a (221)-oriented Cd₃Cu₅ surface (space group Cmmm, no. 65) was studied in ML-RPBE, where its E_ads(N) from RPBE equals 1.33 eV.

The (01-12) surface of Pd3Pb2S2 (space group R-3m) was studied in ML-DFT (r2SCAN), where its ΔE_H* (r2SCAN) equals -0.03 eV.

Within ML-RPBE, a (101)-oriented ScDyTe surface (space group P4/nmm, no. 129) is found to have an E_ads(N) from RPBE of -2.82 eV.

a (011̄2)-oriented AlMg₂Li₂ surface (space group R3̄m, no. 166) was studied in ML-RPBE, where its E_ads(H) from RPBE equals -0.21 eV.

Within ML-RPBE, a (0001)-oriented Ti₅CS₄ surface (space group R3̄m, no. 166) is found to have an E_ads(Cl) from RPBE of -1.93 eV.

Within ML-DFT (r2SCAN), a (101)-oriented Pb₈CaSe₃O₅ surface (space group P4/mmm, no. 123) is found to have a ΔE_H* (r2SCAN) of 0.10 eV.

The (011) surface of Li4Tm3Sn4 (space group Immm) was studied in ML-DFT (r2SCAN), where its ΔE_S* (r2SCAN) equals -2.58 eV.

Within an ML model of the study of adsorption in HSE06+D4 (starting from r2SCAN's structures), a (112)-oriented PdSc₄Ge₃ surface (space group Pmm2, no. 25) is found to have a ΔE_ads(CO) at the HSE06-D4 level of -1.71 eV.

a (010)-oriented RuLa₅ surface (space group Cmmm, no. 65) was studied in ML-RPBE, where its E_ads(S) from RPBE equals -3.38 eV.

Within an ML model of the study of adsorption in HSE06 (starting from r2SCAN's structures), a (001)-oriented FeSc₂Ge₂ surface (space group C2/m, no. 12) is found to have an E_ads of HCOO (HSE06) of -3.05 eV.

Within ML-DFT (r2SCAN), a (100)-oriented perovskite TiGdO₃ surface is found to have a ΔE_O* (r2SCAN) of -2.61 eV.

a (010)-oriented Mo₃BN₅ surface (space group P1̄, no. 2) was studied in an ML model of the study of adsorption in HSE06+D4 (starting from r2SCAN's structures), where its HSE06+D4 adsorption energy of fluorine equals -1.46 eV.

Within an ML model of the study of adsorption in HSE06+D4 (starting from r2SCAN's structures), the (11-1) surface of Y2Lu3ScSi5Rh3 (space group C2) is found to have a HSE06+D4 adsorption energy of hydrogen of -0.96 eV.

Within ML-RPBE, the (111) surface of Ca7Zn (space group Fm-3m) is found to have an E_ads(H) from RPBE of -0.68 eV.

a (100)-oriented CuZn₃YAsO₃ surface (space group P1, no. 1) was studied in an ML model of the study of adsorption in HSE06 (starting from r2SCAN's structures), where its E_ads of OH (HSE06) equals -0.39 eV.

a (110)-oriented V₄CaO₈ surface (space group Imm2, no. 44) was studied in ML-DFT (r2SCAN), where its ΔE_H* (r2SCAN) equals -0.29 eV.

Within an ML model of the study of adsorption in HSE06 (starting from r2SCAN's structures), a (112)-oriented Rh₆LaGe₂ surface (space group P4/mmm, no. 123) is found to have an E_ads of CO (HSE06) of -2.51 eV.

The (100) surface of MnS2 (space group Pnnm) was studied in ML-DFT (r2SCAN), where its ΔE_N* (r2SCAN) equals 1.57 eV.

Within ML-RPBE, the (11-20) surface of Ra8Nb7O24 (space group P3m1) is found to have an E_ads(C) from RPBE of 3.45 eV.

Within ML-RPBE, a (001)-oriented IrZn₇MgS surface (space group Amm2, no. 38) is found to have an E_ads(H) from RPBE of 0.07 eV.

The (210) surface of LaCu9Ga2 (space group I41/amd) was studied in ML-RPBE, where its RPBE adsorption energy of CO equals -0.88 eV.

Within ML-RPBE, a (001)-oriented HgPt₆Mg₃Ge₂ surface (space group P4/mmm, no. 123) is found to have an E_ads(Cl) from RPBE of -0.28 eV.

The (10-10) surface of Hf3TaPt8 (space group P3m1) was studied in ML-DFT (r2SCAN), where its ΔE_H* (r2SCAN) equals -0.99 eV.

a (100)-oriented BiLaSr₇Sb₅ surface (space group I4̄, no. 82) was studied in ML-DFT (r2SCAN), where its DFT-r2SCAN CO adsorption energy equals -0.86 eV.